Approximate values: calculated results with some random noise added.

For a pair made of a substitutional strontium impurity at the hafnium site and a substitutional carbon impurity at the oxygen site (SrHf–CO) in ordered Hf0.5Zr0.5O2 (Pc, chemically ordered alloy) (remark: the host may rearrange around C_O–Sr_Hf(+2); the host may rearrange around C_O(+4)), approximate r2SCAN gives the binding energy (energy released on pairing) for C_O⁴⁺ + Sr_Hf²⁻ → (C_O-Sr_Hf)²⁺ as about 1.17 eV.
Method: approximate HSE06; property: binding energy (energy released on pairing) for N_P⁰ + H_i⁺ → (N_P-H_i)⁺; structure: N on P's site next to interstitial H in zinc-blende InP (F-43m); value: 1.2 eV.
Going by approximate HSE06, the binding energy (energy released on pairing) for C_Si⁴⁻ + O_N³⁻ → (C_Si-O_N)⁷⁻ for a pair made of a substitutional oxygen impurity at the nitrogen site and a substitutional carbon impurity at the silicon site (ON–CSi) in β-Si3N4 (remark: C_Si–O_N(-7) can rearrange into a lower defect; the host may rearrange around C_Si–O_N(-7); C_Si–O_N(-7) may not be converged; some electrons of C_Si–O_N(-7) may be the host's own; C_Si(-4) can rearrange into a lower defect; some electrons of C_Si(-4) may be the host's own; C_Si(-4) may not be converged; the host may rearrange around O_N(-3); some electrons of O_N(-3) may be the host's own) should be -0.4 eV.
[approximate PBE0] The binding energy (energy released on pairing) for Mg_Hf⁰ + Sr_Hf²⁻ → (Mg_Hf-Sr_Hf)²⁻ for a pair made of a substitutional strontium impurity at the hafnium site and a substitutional magnesium impurity at the hafnium site (SrHf–MgHf) in monoclinic HfO2 (P21/c) (remark: the host may rearrange around Mg_Hf–Sr_Hf(-2)) is 1.22 eV.
Approximate HSE06 predicts the binding energy (energy released on pairing) for p-type limit, EF = Ev for Na on Sn's site next to a vacancy of Sn in alpha-SnO (P4/nmm) to be about -0.2 eV.
Note that the approximate r2SCAN binding energy (energy released on pairing) for La_Zr⁻ + Sr_Hf⁰ → (La_Zr-Sr_Hf)⁻ for La on Zr's site next to Sr on Hf's site in HfZrO4 (Pc, an ordered alloy) is about 0.23 eV.
For a pair made of a substitutional lanthanum impurity at the hafnium site and a substitutional aluminum impurity at the hafnium site (LaHf–AlHf) in ordered Hf0.5Zr0.5O2 (Pc, chemically ordered alloy), approximate PBE0 gives the binding energy (energy released on pairing) for Al_Hf⁻ + La_Hf⁻ → (Al_Hf-La_Hf)²⁻ as about 0.30 eV.
What does approximate r2SCAN give for the binding energy (energy released on pairing) for Ge_Si⁰ + C_i⁺ → (Ge_Si-C_i)⁺ of a pair made of the carbon self-interstitial and a substitutional germanium impurity at the silicon site (C_i–Ge_Si) in 4H-SiC? -0.2 eV.
Going by approximate HSE06, the binding energy (energy released on pairing) for EF = Ev + Eg/2 for a pair made of a substitutional oxygen impurity at the nitrogen site and a substitutional oxygen impurity at the nitrogen site (ON–ON) in hexagonal GaN should be about -0.54 eV.
Next is a pair made of a substitutional oxygen impurity at the nitrogen site and nitrogen on the boron site (ON–NB) in h-BN (P63/mmc), where approximate PBE0 puts the binding energy (energy released on pairing) for N_B⁰ + O_N⁰ → (N_B-O_N)⁰ at about 3.57 eV.
Property: binding energy (energy released on pairing) for Mg_Al⁺ + Y_Al⁺ → (Mg_Al-Y_Al)²⁺; system: a pair made of a substitutional yttrium impurity at the aluminum site and a substitutional magnesium impurity at the aluminum site (YAl–MgAl) in sapphire (Al2O3); approximate PBE0 value: 0.78 eV.
Note that the approximate HSE06 binding energy (energy released on pairing) for C_S⁻ + Cl_S⁰ → (C_S-Cl_S)⁻ for C on S's site next to Cl on S's site in 2H-MoS2 (P63/mmc) is 0.51 eV.
In this work, the binding energy (energy released on pairing) for S_As⁺ + Te_As⁺ → (S_As-Te_As)²⁺ for a pair made of a substitutional tellurium impurity at the arsenic site and a substitutional sulfur impurity at the arsenic site (TeAs–SAs) in CuAu-I ordered In0.5Ga0.5As (P-4m2, chemically ordered alloy) at the approximate HSE06 level is about -0.26 eV.
When a pair made of hydrogen at an interstitial site and a substitutional sulfur impurity at the oxygen site (H_i–S_O) in wurtzite ZnO (P63mc) is treated with approximate HSE06, the binding energy (energy released on pairing) for n-type limit, EF = Ec is 0.4 eV.
